Estimated by a model fitted to DFT

According to ML-estimated HSE06, C at an interstitial site and Y substituting for In on neighbouring sites in bixbyite In2O3 has a charge-neutral pair binding energy of 0.25 eV.
At the estimated HSE06 level, a nearest-neighbor pair of a Li_i interstitial and a Be_Ti substitution in rutile TiO2 shows a complex binding energy, Be_Ti(-2) + Li_i(+1) → Be_Ti–Li_i(-1) of 0.49 eV.
At the ML-estimated HSE06 level, Si in place of one O atom paired with a Ni_i interstitial in monoclinic ZrO2 (remark: shallow levels aren't counted) shows a +2/+1 thermodynamic level (from VBM) of 2.84 eV.
According to ML-HSE06, vanadium migration by the vacancy mechanism in SiC (space group F-43m) (3C, on C's site, paired with a vacancy of C, charge 0) has a migration barrier of 5.12 eV.
At the ML-estimated r2SCAN level, diffusing Ga interstitials in charge state +3 in Ge (space group Fd-3m) (diamond-cubic) shows a migration enthalpy of 0.81 eV.
At the surrogate HSE06 level, the Pd-on-Si substitution with one In atom in place of a host Si atom as its nearest neighbour in SiGe, ordered as zinc blende (the real alloy is random) shows a binding energy of the pair in charge state 0 of 0.29 eV.
At the estimated HSE06 level, the N_i defect paired with the Na-on-B substitution at nearest-neighbour distance in h-BN (remark: shallow levels aren't counted) shows a position of the -2/-3 level above the VBM of 4.77 eV.
At the ML-HSE06 level, the F_i defect immediately neighbouring one Si atom in place of a host O atom in InGaZnO4 (space group P2/m) (an ordered alloy) (remark: shallow levels aren't counted) shows a +5/+3 ionization level above the VBM of 1.19 eV.
At the estimated HSE06 level, Se on Si's site next to interstitial Li in silicon (remark: shallow levels aren't counted) shows a transition level above valence band (+1/0) of 1.09 eV.
At the ML-predicted HSE06 level, the Sc_Ge-Y_Ge complex in rutile GeO2 shows a binding energy with pair and constituents neutral of 0.74 eV.
According to estimated HSE06, a complex of F on the N site and Y at a Ga site in wurtzite GaN (space group P63mc) has a reaction energy gain for F_N(0) + Y_Ga(0) → F_N–Y_Ga(0) of 0.8 eV.
According to ML-estimated HSE06, Cl at a site normally held by S and one Li atom in an interstitial position on neighbouring sites in 2H-WS2 (space group P63/mmc) (remark: shallow levels aren't counted) has a ε(+1/0) − E_V of 1.38 eV.